These calculated values have been blurred a little, so none is exact

{"formula": "HfO2", "sg": "Pca21", "case": "F on O's site next to Si on Hf's site", "xc": "approximate DFT-HSE06", "pairing energy for F(O)^{1+} + Si(Hf)^{2-} ⇌ (F(O)–Si(Hf))^{1-} (energy cost of separating the pair) [eV]": 0.79}
{"formula": "monoclinic ZrO2", "sg": "P21/c", "case": "Al on Zr's site next to interstitial F", "xc": "approximate DFT-HSE06", "remark": "Al_Zr–F_i can rearrange into a lower defect; F_i can rearrange into a lower defect", "pairing energy for Al(Zr)^{1-} + F(i)^{1-} ⇌ (Al(Zr)–F(i))^{2-} (energy cost of separating the pair) [eV]": 0.2}
{"formula": "wurtzite GaN", "case": "Ge(Ga)–N(i)", "xc": "approximate DFT-HSE06", "pairing energy for neutral pair from neutral constituents (energy cost of separating the pair) [eV]": 1.49}